Estimated by a model fitted to DFT

{"compound": "hexagonal ZrNi3(10-10) on hexagonal hafnium diboride (11-20)", "method": "ML-estimated r2SCAN+rVV10", "work of separation [J m-2]": 4.9}
{"compound": "orthorhombic Ru2Si(100) on cubic YIr2(110)", "method": "ML-estimated r2SCAN+rVV10", "work of separation [J m-2]": 4.9}